ML-HSE06 predicts that trigonal MoTiF₈ in P3̄, No. 147 has an estimated least direct gap of 2.4 eV. ML-r2SCAN predicts that tetragonal Ti₁₄SiO₃₀ in P4̄2m, No. 111 has an estimated least direct gap of 2.6 eV. ML-r2SCAN+rVV10 predicts that trigonal SnKRbBr₆ in P312, No. 149 has an estimated least direct gap of 2.5 eV. ML-r2SCAN+rVV10 gives MnZnMo2P2S13 in Pmn21 an estimated least direct gap of 0.9 eV.